Estimates from a network trained on simulations (not simulated directly):

Q: What does ML-r2SCAN give for melt-quenched amorphous La₀.₀₇Ge₀.₃₂Sb₀.₀₉Se₀.₅₂ (remark: a learned potential made the glass)?
A: The static dielectric constant ε0 is 20.2.

Task: estimate the ML-HSE06 result for the Mg₂MoO₅ (130) surface [Cmcm] (from the bulk band edges).
Answer: ionization potential (IP) 7.95 eV